Machine-learning estimates, not calculations

Re(0001) (P6₃/mmc)/GaPO₄(0001) (P3₁21)
functional: ML-predicted r2SCAN+rVV10
remark: this method failed a lab check: work of separation
separation work: 2.38 J m-2

PdSb₂(111) (Pa3̄)/Pd(111) (Fm3̄m)
functional: ML-predicted r2SCAN+rVV10
separation work: 2.9 J m-2

Ti₄O₅(100) (I4/m)/Al(100) (Fm3̄m)
functional: ML-predicted r2SCAN+rVV10
separation work: 1.84 J m-2

Ni₃B(010) (Pnma)/HoMg(100) (Pm3̄m)
functional: ML-predicted r2SCAN+rVV10
separation work: 3.96 J m-2

Fm-3m Ni(111) on R-3m Ca2Pt3O8(0001)
functional: ML-predicted r2SCAN+rVV10
remark: this method failed a lab check: work of separation
separation work: 0.71 J m-2

TiAl(101) (P4/mmm)/AlAs(100) (F4̄3m)
functional: ML-predicted r2SCAN+rVV10
remark: this method failed a lab check: work of separation
separation work: 2.23 J m-2

Nb(110)/B-ended ScB₂(112̄1) (aluminium diboride structure)
functional: ML-predicted r2SCAN+rVV10
remark: this method has passed no lab check, and failed one on pairs that react
ideal work of separation (W_sep): 4.94 J m-2

TiH₂(112) (I4/mmm)/SrMg₂N₂(0001) (P3̄m1)
functional: ML-predicted r2SCAN+rVV10
remark: this method failed a lab check: work of separation
separation work: 2.01 J m-2